Estimates for ideal, clean interfaces

BaAgSb(10-10) (P63/mmc) on top of KZnF3(100) (Pm-3m)
functional: surrogate r²SCAN+rVV10
work per unit area to separate the interface into two free surfaces: 0.8 J/m²